Calculated results with some random noise added

At the approximate HSE06 level, Ca on Hf's site next to W on Hf's site in monoclinic HfO2 (remark: the host may rearrange around Ca_Hf–W_Hf(+3); the host may rearrange around Ca_Hf(0)) shows a binding energy of the complex formed via Ca_Hf(0) + W_Hf(+2) + h⁺ → Ca_Hf–W_Hf(+3) of 0.43 eV.